formula, symmetry, system, theory, remark, result
"non-crystalline Ta2O5–TiO2–ZrO2–TeO2 (41.8 mol% Ta2O5, 27 mol% TiO2, 19.9 mol% ZrO2, 11.3 mol% TeO2)", -, -, ML-r2SCAN+rVV10, a learned potential made the glass, dens. 6.62 g/cm³
interface of In0.875Al0.125As0.6875P0.3125 with ZnSe0.4375Te0.5625 on a (001) AlP substrate, -, -, ML-HSE06 + spin-orbit coupling, this method failed a lab check, conduction band offset E_c(second layer) − E_c(first layer) 0.62 eV
cubic GaP(110) with a tetragonal Na4OI2(001) overlayer, -, -, ML-r2SCAN+rVV10 with HSE06 band edges, -, valence band offset E_v(film) − E_v(substrate) 0.16 eV
Ca2NbPd3, P63/mmc, -, ML-r2SCAN, -, rigidity modulus 37.0 GPa
MoNiP2, P63/mmc, (0001) surface, ML-r2SCAN, -, work function 4.58 eV
Sc2Ga, Pnma, (100) surface, an ML model of the study of adsorption in HSE06 (starting from r2SCAN's structures), -, adsorption energy E_ads of CO calculated with the HSE06 hybrid functional -3.17 eV
LaAgTeSe(10-14) surface, "R-3m, no. 166", -, ML-r2SCAN+rVV10, -, ionisation energy 4.98 eV
tetragonal Cu2CdGeTe4(110)/orthorhombic As2SO6(001) stack, -, -, ML-r2SCAN+rVV10, this method failed a lab check, work of separation per unit area 0.17 J m⁻²
AlTiN, P3m1, (11-20) surface, ML-r2SCAN, -, surface formation energy 1.67 J m⁻²
Fe4Mo2S3Br6, "C2/m, no. 12", -, ML-r2SCAN+D4, -, compression modulus 23.8 GPa
BaGa2Au3, "Cmcm, no. 63", -, ML-r2SCAN, -, compression modulus 74 GPa
AcMg3NbB16N20, R3m, -, ML-r2SCAN, -, hole eff. mass 3.8 mₑ